Within ML-r2SCAN meta-GGA, CsTi<sub>5</sub>Sb<sub>3</sub>C<sub>10</sub> [P3m1, #156] is found to have an estimated band gap E<sub>g</sub> of 0.00 eV.
Within ML-r2SCAN+rVV10, a film of RuO<sub>2</sub> (100) [P4<sub>2</sub>/mnm] on K<sub>2</sub>Te (111) [Fm-3m] (remark: this method failed a lab check) is found to have a separation work of 0.67 J/m^2.
Within ML-r2SCAN meta-GGA, the (112) surface of CuBe3 [P-4m2] is found to have a surface energy of 2.42 J/m^2.
Within ML-RPBE, the (100) surface plane of Nb<sub>2</sub>Zn<sub>3</sub>FeMo<sub>2</sub> [Ama2, #40] is found to have a RPBE adsorption energy of CO of -1.69 eV.
Within ML-r2SCAN+rVV10 with HSE06 band edges, the Pb (100)/monolayer GaS junction (remark: this method failed a lab check) is found to have an n-type barrier height of 0.48 eV.
BaRh<sub>3</sub>Pb<sub>2</sub> [P6/mmm, #191] was studied in ML-r2SCAN meta-GGA, where its ħω_p equals 3.72 eV.
Within ML-r2SCAN+U, Cs2NiF5 [P4/mmm] is found to have a bulk modulus B of 26.7 GPa.
Within ML-r2SCAN+rVV10, amorphous Pb16Sn18Co5Te61 (remark: a learned potential made the glass) is found to have a formation energy of -0.11 eV atom⁻¹.
amorphous tantalum zirconium oxide (Zr/(Ta+Zr) = 0.34) was studied in ML-r2SCAN+rVV10 (remark: a learned potential made the glass), where its formation energy equals -3.22 eV atom⁻¹.
Within ML-HSE06 + spin-orbit coupling, the interface of In<sub>0.5</sub>Al<sub>0.1875</sub>Ga<sub>0.3125</sub>As with In<sub>0.375</sub>Al<sub>0.625</sub>As<sub>0.6875</sub>P<sub>0.3125</sub>, coherently strained to (001)-oriented GaAs (remark: this method failed a lab check) is found to have a conduction-band offset (In<sub>0.375</sub>Al<sub>0.625</sub>As<sub>0.6875</sub>P<sub>0.3125</sub> minus In<sub>0.5</sub>Al<sub>0.1875</sub>Ga<sub>0.3125</sub>As) of 0.42 eV.
Within ML-r2SCAN+rVV10, the Cu (111)/monolayer ZrNCl junction is found to have an unrelaxed work of adhesion of 0.37 J/m^2.
a film of Sb<sub>2</sub>Te<sub>3</sub> (0001) [R-3m] on NbAs (001) [I4<sub>1</sub>md] was studied in ML-r2SCAN+rVV10 (remark: this method failed a lab check), where its separation work equals 2.31 J/m^2.
Er<sub>5</sub>Ga<sub>3</sub> in contact with 6H-SiC (0001) was studied in ML-r2SCAN meta-GGA, where its interface energy equals 1.27 J/m^2.
Within ML-r2SCAN meta-GGA, Ce<sub>2</sub>Nd<sub>4</sub>IrO<sub>12</sub> [R-3, #148] (remark: 4f levels left out) is found to have an estimated band gap E<sub>g</sub> of 0.54 eV.
Within ML-r2SCAN meta-GGA, CoRhTe<sub>6</sub> [R-3, #148] is found to have a bulk modulus B of 62 GPa.
amorphous silicon yttrium lanthanum oxide (Y/(Si+Y+La) = 0.27, La/(Si+Y+La) = 0.04) was studied in an ML model of a learned potential, where its volumetric mass density equals 3.19 g/cm3.